Surrogate-model predictions

[ML-HSE06] monoclinic HfO2, complex of Na on the Hf site and S in place of one O atom: charge-neutral pair binding energy = 4.44 eV
[ML-predicted DFT-HSE06] corundum (Al2O3), defect pair of vanadium at an interstitial site and a La dopant on an Al site (remark: shallow levels aren't counted): (+3/+2) level relative to the valence band maximum = 2.34 eV